Estimated by a model fitted to DFT

Task: estimate the ML-estimated HSE06 result for a complex of one Nb atom in place of a host Ga atom and an extra H atom between lattice sites at nearest-neighbour separation in cubic GaP (remark: shallow levels aren't counted).
Answer: ε(+2/+1) referenced to the valence band edge 0.21 eV

Task: estimate the ML-estimated HSE06 result for Cu on In's site next to Sr on In's site in bixbyite In2O3 [Ia-3] (remark: shallow levels aren't counted).
Answer: location of ε(0/-1) above the valence band edge 1.05 eV

Task: estimate the estimated HSE06 result for the Nb-on-Si substitution adjacent to substitutional Ag on the Si site in β-Si3N4 (remark: shallow levels aren't counted).
Answer: E(0/-1) − E_VBM 1.69 eV

Task: estimate the ML-HSE06 result for an yttrium atom occupying a zinc site beside a rhenium atom occupying a zinc site in InGaZnO4 [P2/m] (an ordered alloy) (remark: shallow levels aren't counted).
Answer: ε(+3/+2) above the valence band maximum 2.29 eV

Task: estimate the estimated HSE06 result for an interstitial Cr atom and a single O vacancy on neighbouring sites in monoclinic Ga2O3 (remark: shallow levels aren't counted).
Answer: +2/+1 level, VBM-referenced 2.77 eV

Task: estimate the estimated HSE06 result for the first-neighbour pair formed by the Na_i defect and Ba at a site normally held by Hf in monoclinic HfO2 (remark: shallow levels aren't counted).
Answer: thermodynamic +1/-1 level above the valence band 1.39 eV

Task: estimate the estimated HSE06 result for a Cr_i interstitial beside carbon replacing a zirconium atom in baddeleyite (ZrO2) (remark: shallow levels aren't counted).
Answer: transition level for +2/+1 relative to the VBM 2.81 eV

Q: What does ML-estimated HSE06 give for the Cl interstitial and substitutional Sn on the Al site on neighbouring sites in wurtzite AlN [P63mc] (remark: shallow levels aren't counted)?
A: The transition level above valence band (+1/0) is 2.5 eV.

Task: estimate the ML-HSE06 result for the Mg-on-Sn substitution and one Mg atom in place of a host Sn atom side by side in rutile SnO2 (remark: shallow levels aren't counted).
Answer: location of ε(+1/0) above the valence band edge 0.09 eV

Q: What does ML-predicted HSE06 give for a manganese interstitial beside phosphorus substituting for silicon in diamond cubic Si (remark: shallow levels aren't counted)?
A: The position of the +2/+1 level above the VBM is 0.54 eV.

Task: estimate the ML-estimated HSE06 result for Mo on La's site next to N on O's site in A-La2O3 (remark: shallow levels aren't counted).
Answer: thermodynamic charge transition level (+1/0) from the valence band 2.82 eV

Q: What does ML-predicted HSE06 give for the Li_i defect adjacent to the Be_Mg substitutional defect in MgO [Fm-3m] (remark: shallow levels aren't counted)?
A: The +2/+1 level relative to the VBM is 0.04 eV.

Q: What does estimated HSE06 give for the first-neighbour pair formed by the Mg_Ge substitutional defect and Ga substituting for Si in zinc-blende SiGe (an ordered alloy) (remark: shallow levels aren't counted)?
A: The (0/-1) level measured from the valence band maximum is 0.14 eV.

Task: estimate the ML-predicted HSE06 result for a vacancy left by a missing Hf atom as a nearest neighbour of a vacant Hf site in HfZrO4 [Pc] (an ordered alloy) (remark: shallow levels aren't counted).
Answer: ε(-6/-8) − E_V 2.57 eV

Task: estimate the ML-predicted HSE06 result for Cl on P's site next to interstitial Na in zinc-blende InP [F-43m] (remark: shallow levels aren't counted).
Answer: +3/+1 level relative to the VBM 0.75 eV

Q: What does ML-predicted HSE06 give for a nearest-neighbor pair of a Co atom at an interstitial site and Cd substituting for Si in 4H-SiC (remark: shallow levels aren't counted)?
A: The transition level above valence band (+1/0) is 0.29 eV.

Task: estimate the estimated HSE06 result for Ge on B's site next to Sb on B's site in cubic BN (remark: shallow levels aren't counted).
Answer: ε(+3/+2) referenced to the valence band edge 2.97 eV

Task: estimate the surrogate HSE06 result for a complex of an Al atom occupying a Ge site and S replacing an O atom in quartz-type GeO2 (remark: shallow levels aren't counted).
Answer: +1/0 level relative to the VBM 2.22 eV

Q: What does surrogate HSE06 give for a complex of a Cu interstitial and interstitial N in α-quartz SiO2 (remark: shallow levels aren't counted)?
A: The location of ε(+3/+2) above the valence band edge is 0.06 eV.

Task: estimate the surrogate HSE06 result for the nearest-neighbour configuration of one P atom in place of a host Ga atom and Cu at an interstitial site in zinc-blende GaAs (remark: shallow levels aren't counted).
Answer: transition level above valence band (+3/+1) 0.25 eV

Q: What does ML-predicted HSE06 give for Be on Zr's site next to Mg on Si's site in zircon-type ZrSiO4 (remark: shallow levels aren't counted)?
A: The thermodynamic -1/-2 level above the valence band is 1.59 eV.

Q: What does ML-estimated HSE06 give for K in place of one Ge atom next to a H_i interstitial in germanium (remark: shallow levels aren't counted)?
A: The thermodynamic -1/-2 level above the valence band is 0.53 eV.

Task: estimate the estimated HSE06 result for Mg on Be's site next to Re on Be's site in wurtzite BeO (remark: shallow levels aren't counted).
Answer: +1/0 ionization level above the VBM 6.11 eV

Task: estimate the ML-HSE06 result for substitutional fluorine on the oxygen sublattice paired with strontium in place of one aluminum atom in theta-Al2O3 (remark: shallow levels aren't counted).
Answer: +1/0 charge-state transition energy above the VBM 0.64 eV

Task: estimate the ML-predicted HSE06 result for the Cl_Te-Li_Zn complex in zinc-blende ZnTe (remark: shallow levels aren't counted).
Answer: transition level above valence band (0/-2) 2.13 eV

Q: What does ML-estimated HSE06 give for Ti on Si's site next to a vacancy of Si in Si2N2O [Cmc21] (remark: shallow levels aren't counted)?
A: The ε(0/-1) above the valence band maximum is 2.57 eV.

Task: estimate the surrogate HSE06 result for Na on Sc's site next to a vacancy of O in cubic Sc2O3 [Ia-3] (remark: shallow levels aren't counted).
Answer: (+1/0) level measured from the valence band maximum 0.6 eV

Q: What does estimated HSE06 give for one Mo atom in place of a host W atom and Al occupying one W site on neighbouring sites in bulk 2H-WSe2 (remark: shallow levels aren't counted)?
A: The -1/-2 thermodynamic level (from VBM) is 0.59 eV.

Task: estimate the ML-predicted HSE06 result for a nearest-neighbor pair of a Re_Al substitution and a Mg atom occupying a La site in rhombohedral LaAlO3 (remark: shallow levels aren't counted).
Answer: thermodynamic charge transition level (+1/0) from the valence band 3.21 eV